Machine-learning estimates, not calculations

{"formula": "Fm-3m Au(110) on Pm-3m CuAu3(110)", "xc": "ML-estimated r2SCAN+rVV10", "work of separation [J/m2]": 3}
{"formula": "ruthenium aluminide (110) (Pm-3m)/chromium nitride (100) (Fm-3m) junction", "xc": "ML-estimated r2SCAN+rVV10", "remark": "this method failed a lab check: work of separation", "work of separation [J/m2]": 2.7}
{"formula": "vanadium monoboride (010) (Cmcm)/thorium monotelluride (110) (Pm-3m) junction", "xc": "ML-estimated r2SCAN+rVV10", "work of separation [J/m2]": 2.7}
{"formula": "I41/amd Sn(101) on Fd-3m Si(100)", "xc": "ML-estimated r2SCAN+rVV10", "remark": "this method failed a lab check: work of separation", "work of separation [J/m2]": 1.5}
{"formula": "Sn-terminated zirconium tin carbide (0001) with an aluminum(001) overlayer", "xc": "ML-estimated r2SCAN+rVV10", "remark": "this method has passed no lab check, and failed one on pairs that react", "work of separation [J/m2]": 2}
{"formula": "strontium zirconate (010) (Pnma)/AgLaOS(102) (P4/nmm) junction", "xc": "ML-estimated r2SCAN+rVV10", "work of separation [J/m2]": 1.5}
{"formula": "titanium hydride (112) (I4/mmm)/titanium trialuminide (112) (I4/mmm) junction", "xc": "ML-estimated r2SCAN+rVV10", "work of separation [J/m2]": 2.4}
{"formula": "nickel(100) (Fm-3m)/cobalt(II,III) oxide (100) (Fd-3m) junction", "xc": "ML-estimated r2SCAN+rVV10", "remark": "this method failed a lab check: work of separation", "work of separation [J/m2]": 3}